Machine-learning estimates, not calculations

With surrogate r2SCAN+rVV10, we obtain for a Pd₇Se₄(110)/ZrB₂(0001) junction an ideal work of separation of 4.32 J m-2.
Calculations on a WSe₂(0001)/As₂Se₃(010) junction with surrogate r2SCAN+rVV10 yield an ideal work of separation of 0.27 J m-2.
With surrogate r2SCAN+rVV10, we obtain for a BaPd(010)/ThRh₃(110) junction an ideal work of separation of 2.13 J m-2.
Calculations on a Fe(111)/Nb₄O₅(201) junction with surrogate r2SCAN+rVV10 yield an ideal work of separation of 2.77 J m-2.
Calculations on a HfGe₂(010)/Cu₂ZnSnS₄(100) junction with surrogate r2SCAN+rVV10 (remark: this method failed a lab check: work of separation) yield an ideal work of separation of 1.89 J m-2.
With surrogate r2SCAN+rVV10, we obtain for Ce(001) on SrO(110) (rock salt structure) (remark: this method failed a lab check: a work of adhesion's change between two substrates) an ideal work of separation of 1.78 J m-2.
Calculations on a δ-NbN(100)/Ta₂Se(001) junction with surrogate r2SCAN+rVV10 yield an ideal work of separation of 1 J m-2.
Calculations on the TiN(001)–SrO(110) (rock salt type) interface with surrogate r2SCAN+rVV10 (remark: this method failed a lab check: a work of adhesion's change between two substrates) yield an ideal work of separation of 1.4 J m-2.
Calculations on a RuTe₂(110)/GaSb(110) junction with surrogate r2SCAN+rVV10 yield an ideal work of separation of 1.1 J m-2.
Calculations on a LaPd₃(110)/Ca₂SnO₄(010) junction with surrogate r2SCAN+rVV10 (remark: this method failed a lab check: work of separation) yield an ideal work of separation of 2.58 J m-2.
With surrogate r2SCAN+rVV10, we obtain for a Ti₂O(011̄1)/CoGe₂(110) junction an ideal work of separation of 3.34 J m-2.
Calculations on Fd-3m NdPt2(111) on Fm-3m HoS(100) with surrogate r2SCAN+rVV10 yield an ideal work of separation of 1.92 J m-2.